Rough figures, taken from calculations and perturbed at random

With approximate HSE06, we obtain for a single Nb atom replacing Hf directly beside a single C atom replacing O in monoclinic HfO2 (P21/c) a fixed-charge binding energy (q = +2) of 0.8 eV.

With approximate HSE06, we obtain for a complex of a B atom occupying a Ga site and S substituting for As in cubic GaAs a binding energy (positive if they attract) (between neutral defects) of -0.26 eV.

With approximate HSE06, we obtain for a complex of C substituting for Si and a N atom at an interstitial site in 4H-SiC (remark: the host may rearrange around C_Si–N_i(+3); C_Si–N_i can rearrange into a lower defect; N_i can rearrange into a lower defect) an association energy for C_Si(0) + N_i(+2) + h⁺ → C_Si–N_i(+3) of 3.33 eV.

With approximate HSE06, we obtain for a complex of substitutional boron on the silicon sublattice and a carbon atom at an interstitial site in silicon a Fermi-level-dependent binding energy at the valence band's top of 1.65 eV.

With approximate HSE06, we obtain for a nearest-neighbor pair of an O interstitial and a H_i interstitial in monoclinic ZrO2 (P21/c) a binding energy of the neutral pair of 2.33 eV.

Calculations on the 1NN complex of C occupying one N site with P occupying one N site in wurtzite GaN with approximate HSE06 yield a complex binding energy for total charge -1 of 0.19 eV.

Calculations on the V_O-V_O complex in wurtzite ZnO with approximate HSE06 (remark: v_O–v_O(+4) may not be converged) yield a binding energy (positive if they attract) (v_O(+2) + v_O(+2) → v_O–v_O(+4)) of -1.42 eV.

With approximate HSE06, we obtain for Cl on O's site next to Zr on Al's site in alpha-Al2O3 a binding energy (positive if they attract) (between neutral defects) of 1.96 eV.

With approximate HSE06, we obtain for Ga on Mg's site next to Sc on Mg's site in periclase (MgO) a binding energy evaluated at mid-gap of 0.12 eV.

With approximate HSE06, we obtain for the Si_Ga-F_i complex in InGaZnO4 (P2/m) (an ordered alloy) (remark: Si_Ga–F_i(0) can rearrange into a lower defect; Si_Ga–F_i can rearrange into a lower defect; F_i can rearrange into a lower defect) a E_B (neutral) of 2.26 eV.

With approximate HSE06, we obtain for Sc on Ti's site next to interstitial H in tetragonal SrTiO3 (remark: sensitive to the host's soft mode; the perfect host can distort, which the reference lacks) a binding energy with the Fermi level at the conduction band's bottom of -0.24 eV.

Calculations on a nearest-neighbor pair of substitutional N on the O sublattice and a N_O substitution in anatase TiO2 (I41/amd) with approximate HSE06 (remark: N_O–N_O(+8) has rearranged away from the named sites; N_O–N_O(+8) may not be converged; a level of N_O–N_O may be missing) yield a binding energy of the pair in charge state +8 of 0.07 eV.

Calculations on a P vacancy beside a N atom occupying a P site in ZB InP with approximate HSE06 yield a neutral complex dissociation energy of 0.22 eV.

Calculations on an empty Al lattice site next to Ca at a site normally held by Al in wurtzite AlN with approximate HSE06 (remark: Ca_Al–v_Al can rearrange into a lower defect; v_Al can rearrange into a lower defect) yield a pair binding energy (Ca_Al(-1) + v_Al(-2) → Ca_Al–v_Al(-3)) of -0.01 eV.

With approximate HSE06, we obtain for the nearest-neighbour pair of one Zn atom in place of a host Ga atom and the N-on-O substitution in β-Ga2O3 (C2/m) (remark: N_O–Zn_Ga(+1) is lower with its parts further apart; N_O–Zn_Ga(+1) has rearranged away from the named sites; the host may rearrange around N_O–Zn_Ga(+1)) a binding energy (positive if they attract) (N_O(+2) + Zn_Ga(-1) → N_O–Zn_Ga(+1)) of 0.72 eV.

Calculations on Al on Y's site next to Hf on Y's site in bixbyite Y2O3 with approximate HSE06 yield a E_B (neutral) of 0.29 eV.